Neither calculated nor measured, every value below is a machine-learned model's estimate of what the named method would find. Some random noise has been added.

The short answer is that the surrogate DFT (r2SCAN) work of adhesion (energy per area to part the interface into relaxed surfaces, leaving the impurity where the energy is lower) for gold (001) bonded to ditantalum boride (101) with Al at an areal density of 3.1 nm^-2 in between (remark: not checked against measurements) is 3.0 J/m^2.
Entry for Zn at an interstitial site at the junction of rhodium silicide and silicon (001) (remark: an idealized interface): surrogate DFT (r2SCAN) segregation energy (dopant energy at the best interface site minus that inside the semiconductor) = -2.3 eV.
As for Bi substituting for As adjacent to vanadium substituting for Al in B3 aluminium arsenide, the binding energy E$_{b}$ (neutral defects, > 0 is attractive) with surrogate hybrid DFT (HSE06) comes out at about 0.28 eV.
The interface segregation energy (lowest-energy interface site minus semiconductor bulk site) obtained with surrogate DFT (r2SCAN) for the N interstitial at the interface between trinickel silicide and germanium (110) (remark: an idealized interface) is about -1.19 eV.
